At the ML-DFT (r2SCAN) level, K2Li4AsP (space group Pmm2) (remark: without LO-TO splitting) shows a maximum zone-center phonon frequency (no LO-TO splitting) of 463 cm-1.

According to ML-DFT (r2SCAN), Ca8TiAg (space group #15) (remark: without LO-TO splitting) has a maximum zone-center phonon frequency (no LO-TO splitting) of 215 cm-1.

At the ML-r²SCAN+rVV10 level, GeAsSe (space group #12) (remark: without LO-TO splitting) shows a maximum zone-center phonon frequency (no LO-TO splitting) of 316 cm-1.

According to ML-DFT (r2SCAN), CuMgScS3 (space group #160) (remark: without LO-TO splitting) has a maximum zone-center phonon frequency (no LO-TO splitting) of 375 cm-1.